Rough figures, taken from calculations and perturbed at random.

Note that the approximate r²SCAN 3D migration barrier for F_{i} migration in tetragonal zirconium(IV) oxide (q = -1) (remark: With this defect the whole of the smaller supercell can distort from the tetragonal structure, and fall in r2SCAN by 0.4 eV) is 1.26 eV.
Here the ΔE_seg (GaN bulk → interface) for Bi incorporated on the N sublattice at the Al0.25Ga0.75N-on-GaN(0001) interface (2D concentration of 2.85×10¹⁴ atoms per cm²) is given by approximate HSE as -0.01 eV.
For diffusion of the Te_{As}-Va_{As} complex in gallium monoarsenide (q = +2) (remark: The guest and the vacancy have formal charges of one sign, so they may repel, and be kept together only by the definition; The lowest form's or the saddle's largest moves, in the smaller cell and then in HSE06, add up to over 0.8 Å, so HSE06's value is less sure), we find the approximate r²SCAN 3D migration barrier to be about 2.87 eV.
Modelling P on Ge's site next to Y on Ge's site in α-quartz GeO2 (P3121) (remark: Y_Ge can rearrange into a lower defect) with approximate HSE, one finds that the Eb (positive if bound) for neutral pair from neutral constituents is about 5.0 eV.
In the approximate r²SCAN description of the (B_{C}–Sc_{Si}) defect complex in 4H-carborundum (remark: B_C–Sc_Si can rearrange into a lower defect), the Eb (positive if bound) for B_{C}^- + Sc_{Si}^- ⇌ (B_{C}-Sc_{Si})^2- is -1.39 eV.
Our approximate r²SCAN estimate of the relative energy for P-site substitution in the fourth InP atomic layer (main interface site = 0) for Te in place of As or P at the interface of In0.5Ga0.5As on InP(001) (1.43×10¹⁴ per cm²) is about 0.1 eV.
With exchange and correlation described by approximate HSE, the Eb (positive if bound) for neutral pair from neutral constituents for the (C_{Ge}–Sn_{Ge}) defect complex in germanium is about -0.48 eV.
For P6/mmm NbAu2(11-20) on Fm-3m MgSe(100) (remark: this method failed a lab check: a barrier's change between two metals on one substrate), approximate r²SCAN+rVV10 with HSE06 band edges gives the ΦBp as 2.4 eV.
The predicted Eb (positive if bound) for La_{Hf}^0 + N_{O}^4+ ⇌ (La_{Hf}-N_{O})^4+ for the (La_{Hf}–N_{O}) defect complex in m-hafnium(IV) oxide (remark: La_Hf–N_O(+4) may not be converged; the host may rearrange around La_Hf–N_O(+4)), using approximate HSE, is 1.52 eV.
For the (Hf_{Ga}–N_{O}) defect complex in β-gallium sesquioxide (C2/m), the Eb (positive if bound) for Fermi level at the host's own trapped hole's level expected from approximate HSE is -2.45 eV.
For the Eb (positive if bound) for neutral pair from neutral constituents of the (F_{O}–Zr_{La}) defect complex in hexagonal lanthanum sesquioxide (P-3m1) (remark: a level of F_O(0) may be missing; a level of Zr_La(0) may be missing), approximate HSE yields 0.53 eV.
